Estimated by a model fitted to DFT

Task: estimate the ML-HSE06 result for a complex of N replacing an O atom and Zr at a Mg site in periclase (MgO).
Answer: binding energy (positive if they attract) (Fermi level at the valence band's top) -1.68 eV

Q: What does estimated r2SCAN give for the +1 state of Cr_int in wurtzite BeO?
A: The migration energy is 1.06 eV.